CaMgPt6 [Fm-3m] by ML-r²SCAN → plasma energy ħω_p 5.59 eV
tetragonal ThSn2O4 [I4/mmm] by ML-r²SCAN → mh 0.83 m₀